Estimates, from a fitted model

For each compound: ML-estimated mean atomic volume [Å³]; ML-estimated linear thermal expansion coefficient [10⁻⁶/K]; ML-estimated enthalpy of formation [eV/atom]
K₉Bi₂O₆: 23.5 27.1 -1.35
BaGeSi₂O₇: 13.05 5.6 -2.94
BaCu₂Ge₂: 20.2 16.5 -0.38
CaV4Hg3H4F32: 13.61 21.6 -2.35
LaZn3: 20.6 16.3 -0.36
V₂Ag₂PbO₇: 13.92 11.9 -1.66
Ca₃Ce₂C₅O₁₅F₂: 11.66 13.4 -2.72
MnB2Ir2H6O12: 9.41 14.9 -1.43
CaHfCd9Hg3Se15: 27.7 6.0 -0.74
Sr₄CdSb₄S₁₁: 25.4 15.8 -1.17
Al₂MoO₆ (P4₂/mnm, tetragonal): 9.57 6.9 -2.74
Cu₂InZn: 14.73 22.5 -0.07
K₂Be₃H₈: 12.17 24.2 -0.24
BaGd₀.₉₄Lu₀.₀₆I₅: 42.0 25.5 -1.75
BiI₀.₄Br₀.₆ (C2/m, monoclinic): 35.5 27.1 -0.42
Cr₀.₅Mn₀.₅: 12.34 16.1 -0.10
Rb₃SmV₂O₈: 17.83 19.2 -2.72
Mn₁₃Y₄Si₂Sb₂O₂₈: 12.28 8.6 -2.54
Sm₃CuPdI₉Br₆: 36.7 25.2 -1.22
Ta₄As₂I₃: 25.0 13.9 -0.48
Te₃H₅O₂N₂Cl (P2₁/c, monoclinic): 15.32 27.3 -0.36
Gd₄Zr₃Si₂Sn₇: 23.2 12.2 -0.76
NbMn₂Te₈H₈N₄F₆: 16.96 21.0 -0.86
Ce₃RhB: 23.6 10.4 -0.50